Machine-learning estimates for materials that may not exist

With ML-r2SCAN, we obtain for the (111) surface of orthorhombic Be$_{16}$Mg$_{16}$Te$_{31}$Se (No. 44) a surface energy per unit area of 0.44 J/m². With ML-r²SCAN+U and HSE06, we obtain for orthorhombic GaScO$_3$ (No. 62) an ε(0) of 24.4. Calculations on a dilute Cu solute in rhombohedral Sb (No. 166) with ML-r²SCAN+rVV10 yield a solution energy referenced to the solute's elemental chemical potential of 1.14 eV. With ML-r²SCAN+rVV10, we obtain for a-Cr$_9$Ge$_{39}$Se$_{52}$ (remark: a learned potential made the glass) a Young's modulus of 28.1 GPa. Calculations on a NaBiO$_3$(0001) [R-3]/TiAlN$_2$(001) [P4/mmm] [rock salt (100)] stack with ML-r²SCAN+rVV10 (remark: this method failed a lab check) yield a W$_{sep}$ of 3.96 J/m². Calculations on triclinic C$_7$H$_7$NS$_4$W (No. 2) with ML-r²SCAN+rVV10 yield a m$_e$* of 3.8 mₑ. Calculations on tetragonal CaLi$_6$Te$_4$ (No. 137) with ML-HSE06 with spin-orbit coupling where it matters, averaged at 300 K, over all directions yield an average effective mass of holes with the HSE06 hybrid functional of 0.69 mₑ. With ML-RPBE, we obtain for the (110) surface of Tl2Ir5SiB2 (P4/mbm) a *CH$_3$ adsorption energy ΔE from RPBE of 0.70 eV.